Learned estimates of DFT results for known or invented materials (not simulated directly):

[ML-r2SCAN+U and HSE06] Al2CdO2Se2 (P42/nmc): ε(0) = 10.2
[ML-DFT-r2SCAN] amorphous ZnO–Bi2O3 (87 mol% ZnO, 13 mol% Bi2O3) (remark: a learned potential made the glass): low-frequency dielectric constant = 16.4
[ML-RPBE] V2Te2O9 (111) (Fdd2): ΔE_OH* (RPBE) = 1.83 eV
[ML-r2SCAN+rVV10] amorphous Ge25Te53Se22 (at.%) (remark: a learned potential made the glass): modulus of elasticity in tension = 18.3 GPa
[ML-r2SCAN+rVV10] Y4Bi8TeSeO16 (I41/a): rigidity modulus = 32.3 GPa
[ML-DD-RSH-CAM] PbCl2-type strontium fluoride, sulfur incorporated on the fluorine sublattice (S(F)) (remark: further charges may be stable): trap level Et − Ev (0/−) = 6.88 eV
[ML-r2SCAN with HSE06 band edges] SrVO3 on Ge(110) (remark: this method failed a lab check): electron injection barrier = 0.45 eV
[ML-DFT-r2SCAN] LaPt5 on AlN(000-1): interfacial energy = 1.51 J/m2
[ML-DFT-r2SCAN] Mn2AuTe6 (Pbca), (001) surface: surface energy = 0.21 J/m2
[ML-r2SCAN+rVV10] bilayer Mo6AgTe6 (remark: this method failed a lab check): separation work = 0.348 J/m2
[ML-DFT-r2SCAN] H12PdIr3F28 (Immm): rigidity modulus = 9.4 GPa
[ML-DFT-r2SCAN] LiSc2As3 (13-1) (Cc): surface energy = 0.70 J/m2
[ML-DFT-r2SCAN] Sr3Co2Sn (R-3m): formation energy per atom = -0.08 eV per atom
[ML-r2SCAN+rVV10 with HSE06 band edges] Pd(100)/monolayer SnO (remark: this method failed a lab check): electron injection barrier = 2.08 eV
[ML-DFT-r2SCAN] Th3Pt3Sb4 (I-43d): predicted band-gap energy = 0.96 eV
[ML-DFT-r2SCAN] Sc6CuAu4 (011) (Immm): work function Φ = 3.22 eV
[ML-r2SCAN+rVV10] Ca(001)/MgAl2O4(001) interface (remark: this method failed a lab check): work of interfacial separation per unit area = 0.64 J/m2
[ML-DFT-r2SCAN] Sn on c-BN(001): interfacial energy = 4.62 J/m2
[ML-DFT-r2SCAN] LiTlZrF6 (P-31c) (remark: without LO-TO splitting): highest Γ-point phonon frequency = 577 cm^-1
[ML-r2SCAN+U] Tl2U3TaO12 (P-1): electron effective mass m* = 25.4 mₑ
[ML-DFT-r2SCAN] Mg14InAl (P4/mmm), (201) surface: surface energy = 0.69 J/m2
[ML-DFT-r2SCAN] SrBi(BF4)F6 (P21/c), at 300 K: phonon thermal conductivity of the isotopically pure crystal = 0.65 W/m·K
[ML-DFT-r2SCAN] a-SiO2/a-HfO2 interface with Nd–Ge oxide interlayer (cation ratio 75:25) (remark: a learned potential made the glass; this method failed a lab check; the HfO2 is largely crystalline): Vth shift = -0.460 V
[ML-r2SCAN+rVV10 with HSE06 band edges] Fe(110)/diamond-type C(110) interface: electron injection barrier = 4.03 eV